Rough figures, taken from calculations and perturbed at random

When an extra Li atom between lattice sites and the N_O substitutional defect on neighbouring sites in monoclinic HfO2 (P21/c) is calculated with approximate HSE06, the energy lowering upon pairing, N_O(+1) + Li_i(+1) → N_O–Li_i(+2) is -0.01 eV.